Machine-learning estimates, not calculations

1. cubic Sc3InN(100)/cubic NbC(100) junction: surrogate r²SCAN+rVV10 work of separation 3.8 J/m²
2. monoclinic LaTaO4(001)/half-Heusler YNiSb(110) junction: surrogate r²SCAN+rVV10 work of separation 1.3 J/m²
3. monoclinic TiO(20-1)/orthorhombic Sc2S3(001) junction: surrogate r²SCAN+rVV10 (remark: this method failed a lab check: work of separation) work of separation 1.2 J/m²
4. P-6m2 WC(11-20) on Pm-3m PrB6(111): surrogate r²SCAN+rVV10 work of separation 3.4 J/m²
5. Li(110) on ZrO2(210) (polar orthorhombic hafnia structure): surrogate r²SCAN+rVV10 (remark: this method failed a lab check: a work of adhesion's change between two substrates) work of separation 1.5 J/m²
6. Fm-3m LiF(100) on Im-3 IrP3(100): surrogate r²SCAN+rVV10 work of separation 0.3 J/m²
7. cubic LuS(100)/monoclinic Ga2O3(100) junction: surrogate r²SCAN+rVV10 (remark: this method failed a lab check: work of separation) work of separation 0.9 J/m²
8. hexagonal Ti(10-11)/CsCl-type TiRe(100) junction: surrogate r²SCAN+rVV10 work of separation 6.5 J/m²
9. face-centered cubic Au(110)/cubic Mo3Ga(110) junction: surrogate r²SCAN+rVV10 work of separation 4 J/m²
10. Im-3m Cr(100) on Cmcm Fe3Al2Si4(010): surrogate r²SCAN+rVV10 work of separation 3.4 J/m²
11. NaCl-type HoAs(100)/β-SiB3(010) junction: surrogate r²SCAN+rVV10 (remark: this method failed a lab check: work of separation) work of separation 1.7 J/m²
12. hexagonal MgB2(0001)/B2 YbIn(110) junction: surrogate r²SCAN+rVV10 work of separation 3.5 J/m²
13. I41/amd Sn(110) on Fm-3m Rh(100): surrogate r²SCAN+rVV10 work of separation 3.8 J/m²
14. rhombohedral Sb(01-15)/tetragonal MgF2(100) junction: surrogate r²SCAN+rVV10 (remark: this method failed a lab check: work of separation) work of separation 0.2 J/m²
15. Fm-3m NdSe(100) on P63/mcm Y5Si3(10-10): surrogate r²SCAN+rVV10 work of separation 1.6 J/m²
16. fluorite-type DyH2(111)/orthorhombic LaGaO3(110) junction: surrogate r²SCAN+rVV10 (remark: this method failed a lab check: work of separation) work of separation 1.4 J/m²